Properties predicted by machine learning for known or invented materials

amorphous As81Ta19 oxynitride with 8% N
functional: ML-DFT-r2SCAN
remark: a learned potential made the glass
energy of formation: -1.96 eV per atom

a-Te₀.₇₃As₀.₂Si₀.₀₇
functional: ML-r²SCAN+D3
remark: a learned potential made the glass
energy of formation: 0.10 eV per atom

a-Se₀.₄₇S₀.₂₈Si₀.₁₄Te₀.₁₁
functional: ML-r²SCAN+D3
remark: a learned potential made the glass
energy of formation: -0.17 eV per atom

a-Se₀.₃₅As₀.₃₃Te₀.₂₆Si₀.₀₆
functional: ML-r²SCAN+D3
remark: a learned potential made the glass
energy of formation: -0.02 eV per atom

a-Ta₀.₃₈Si₀.₃₃Al₀.₂₉O₂.₀₄
functional: ML-DFT-r2SCAN
remark: a learned potential made the glass
energy of formation: -2.97 eV per atom

amorphous Sc43Al29Y28 oxide
functional: ML-DFT-r2SCAN
remark: a learned potential made the glass
energy of formation: -3.47 eV per atom

a-Te-S-Ge (30 at.% S and 20 at.% Ge, balance Te)
functional: ML-r²SCAN+D3
remark: a learned potential made the glass
energy of formation: -0.05 eV per atom

amorphous lanthanum tantalum oxynitride (Ta/(La+Ta) = 0.03, N/(N+O) = 0.2)
functional: ML-DFT-r2SCAN
remark: a learned potential made the glass
energy of formation: -2.71 eV per atom

amorphous As17Ge11Te57Se15
functional: ML-r²SCAN+D3
remark: a learned potential made the glass
energy of formation: 0.06 eV per atom

a-Mg₀.₄₇Si₀.₂₅Sc₀.₁₈Sr₀.₁O₁.₃₄
functional: ML-DFT-r2SCAN
remark: a learned potential made the glass
energy of formation: -3.12 eV per atom

a-S₀.₄₂Ge₀.₃As₀.₂₈
functional: ML-r²SCAN+D3
remark: a learned potential made the glass
energy of formation: -0.10 eV per atom

amorphous Si69Sc25Ti6 oxynitride with 15% N
functional: ML-DFT-r2SCAN
remark: a learned potential made the glass
energy of formation: -2.79 eV per atom